| compound | space group | system | method | remark | result |
|---|---|---|---|---|---|
| (0 1 0)-oriented Rh₂Co₂Be₆Ca₅ surface | No. 8 | - | ML-DFT (r2SCAN) | - | γ_surf 1.04 J m⁻² |
| MnS | No. 216 | neutral vacancy on the Mn sublattice, Mn-rich chemical potentials | ML-r²SCAN+rVV10 | - | E_form 4.14 eV |
| (0 0 1)-oriented Cu₂SrBa surface | No. 59 | - | ML-DFT (r2SCAN) | - | vacuum work function 2.41 eV |
| ZnSr₂O₃ | No. 62 | Al substituting for Zn | ML-r²SCAN with HSE06 band edges | further charges may be stable | (0/1+) defect level above the top of the valence band 4.29 eV |